Surrogate-model predictions (not calculations)

ZnO₂H₂(010) deposited on SrBi₂O₄(100)
functional: ML-r2SCAN+rVV10 with HSE06 band edges
valence band step from SrBi₂O₄ to ZnO₂H₂: -1.26 eV